Machine-learning estimates, not calculations

When NiSi2(111) (fluorite structure) covered by CuPd(110) is calculated with ML-r2SCAN+rVV10 (remark: this method has passed no lab check, and failed one on pairs that react), the separation work is 3.5 J/m2.

We ran ML-r2SCAN+rVV10 on Zr2Ni(110)/Ca2Sn(100) (remark: this method failed a lab check: work of separation) and found that its ideal work of separation (W_sep) is 1.92 J/m2.

When Ti2N(110)/Na2Te(111) is calculated with ML-r2SCAN+rVV10 (remark: this method failed a lab check: work of separation), the ideal work of separation (W_sep) is 0.91 J/m2.

We ran ML-r2SCAN+rVV10 on P63/m Nb3S4(11-20) on I222 Ag2BaSnS4(010) (remark: this method failed a lab check: work of separation) and found that its ideal work of separation (W_sep) is 0.68 J/m2.

We ran ML-r2SCAN+rVV10 on TiAl(001)/Sn(101) and found that its ideal work of separation (W_sep) is 3.38 J/m2.

When GaN(10−10) (wurtzite structure) covered by Pd(001) is calculated with ML-r2SCAN+rVV10 (remark: this method failed its lab check), the separation work is 2.6 J/m2.

We ran ML-r2SCAN+rVV10 on Nb5Ge3(110)/YH2(110) and found that its ideal work of separation (W_sep) is 2.26 J/m2.

We ran ML-r2SCAN+rVV10 on Cmcm VB(010) on Cmcm Nb2B3(010) and found that its ideal work of separation (W_sep) is 5.86 J/m2.

We ran ML-r2SCAN+rVV10 on P6/mmm SrPd5(10-10) on Pnma BaCu2Se2(100) (remark: this method failed a lab check: work of separation) and found that its ideal work of separation (W_sep) is 2.53 J/m2.

When TiSi(110)/Nb3Al2C(110) is calculated with ML-r2SCAN+rVV10, the ideal work of separation (W_sep) is 3.8 J/m2.

When Pnma BeAl2O4(100) on Pbcn AlTaO4(001) is calculated with ML-r2SCAN+rVV10, the ideal work of separation (W_sep) is 2.01 J/m2.

When BaO(100)/CuRhO2(01-12) is calculated with ML-r2SCAN+rVV10, the ideal work of separation (W_sep) is 1.06 J/m2.

When RhSi(110)/CaO(100) is calculated with ML-r2SCAN+rVV10 (remark: this method failed a lab check: work of separation), the ideal work of separation (W_sep) is 1.2 J/m2.

We ran ML-r2SCAN+rVV10 on Pm-3m HfIr3(100) on Pm-3m HoTl(110) and found that its ideal work of separation (W_sep) is 4.14 J/m2.

We ran ML-r2SCAN+rVV10 on P-421m BaS3(100) on P21 Te2O5(10-1) and found that its ideal work of separation (W_sep) is 0.81 J/m2.

When Co2FeSi(111)/Ca4Bi2O(001) is calculated with ML-r2SCAN+rVV10 (remark: this method failed a lab check: work of separation), the ideal work of separation (W_sep) is 1.77 J/m2.

When PtSi(111) (MnP structure) covered by Cr(110) is calculated with ML-r2SCAN+rVV10 (remark: this method has passed no lab check, and failed one on pairs that react), the separation work is 3.43 J/m2.

When HfRu(110)/ScPtSb(110) is calculated with ML-r2SCAN+rVV10 (remark: this method failed a lab check: work of separation), the ideal work of separation (W_sep) is 3.54 J/m2.

When Ir2P(110)/Hf(10-11) is calculated with ML-r2SCAN+rVV10, the ideal work of separation (W_sep) is 4.92 J/m2.

We ran ML-r2SCAN+rVV10 on YPt3(111)/Ti3AlN(110) and found that its ideal work of separation (W_sep) is 4.31 J/m2.

We ran ML-r2SCAN+rVV10 on Ag(001) on Ca-ended CaSnO3(010) (orthorhombic perovskite structure) (remark: this method failed a lab check: a work of adhesion's change between two substrates) and found that its separation work is 0.75 J/m2.

When Pm-3m LaZn(100) on Fm-3m HfO2(111) is calculated with ML-r2SCAN+rVV10 (remark: this method failed a lab check: work of separation), the ideal work of separation (W_sep) is 1.45 J/m2.

We ran ML-r2SCAN+rVV10 on HfH2(112)/Pt2Si3(0001) and found that its ideal work of separation (W_sep) is 2.56 J/m2.

We ran ML-r2SCAN+rVV10 on Hf5Te4(110)/BaF2(111) (remark: this method failed a lab check: work of separation) and found that its ideal work of separation (W_sep) is 0.64 J/m2.

When Mo2N(001) (anti-anatase structure) covered by Na(110) is calculated with ML-r2SCAN+rVV10 (remark: this method has passed no lab check, and failed one on pairs that react), the separation work is 1.16 J/m2.

We ran ML-r2SCAN+rVV10 on GaS(0001)/KTbS2(0001) and found that its ideal work of separation (W_sep) is 0.2 J/m2.

We ran ML-r2SCAN+rVV10 on LaSeF(10-10)/Sb2S3(100) and found that its ideal work of separation (W_sep) is 0.2 J/m2.

When CaGeN2(110)/Zn2SnO4(100) [spinel (110)] is calculated with ML-r2SCAN+rVV10, the ideal work of separation (W_sep) is 1.46 J/m2.

We ran ML-r2SCAN+rVV10 on P6422 TaSi2(0001) on P6/mmm ScB2(10-11) and found that its ideal work of separation (W_sep) is 3.4 J/m2.

We ran ML-r2SCAN+rVV10 on Bi(0001)/Rh(100) and found that its ideal work of separation (W_sep) is 2.42 J/m2.

When Pnma Ca2Sn(001) on Pnma YFeO3(100) is calculated with ML-r2SCAN+rVV10, the ideal work of separation (W_sep) is 2.04 J/m2.

We ran ML-r2SCAN+rVV10 on Pr(0001)/FeSi2(110) (remark: this method failed a lab check: work of separation) and found that its ideal work of separation (W_sep) is 3.6 J/m2.